# Properties predicted by machine learning for real and hypothetical materials (not simulated directly)

monoclinic As3F8 (space group P2_1/c), (1 1 -1) face, from the bulk band edges
functional: ML-HSE06
IP: 8.46 eV

Fm-3m Mg2Sn(111) on R-3m YOF(0001)
functional: ML-r2SCAN+rVV10 with HSE06 band edges
Ev(Mg2Sn) - Ev(YOF): 5.51 eV

Hg0.5625Cd0.4375Te–Zn0.25Mg0.75Te heterointerface on CdTe(001)
functional: ML-HSE06+SOC
remark: this method failed a lab check
Ec(Zn0.25Mg0.75Te) - Ec(Hg0.5625Cd0.4375Te): 1.45 eV

a-Hf0.9P0.1O2.05–3C-SiC interface
functional: ML-r2SCAN with hybrid band edges
remark: a learned potential made the glass; this method failed a lab check
electron tunneling barrier: 2.52 eV

Pd8Ag2Al (space group C2/m), (131) surface
functional: an ML model of the study of adsorption in HSE06+D4 (starting from r2SCAN's structures)
HSE06+D4 adsorption energy of sulfur: -1.73 eV

tetragonal Ba16Cd5Mo35Ir8 (space group I4/mmm)
functional: ML-r2SCAN
G: 23.8 GPa

Ni (111) on a B-terminated aluminium diboride-type HfB2 (0001) substrate
functional: ML-r2SCAN+rVV10
remark: this method failed a lab check
work of separation: 5.15 J m-2

triclinic ZnAlGaSe3S (space group P1)
functional: ML-r2SCAN and r2SCAN+rVV10
low-frequency dielectric constant: 8.7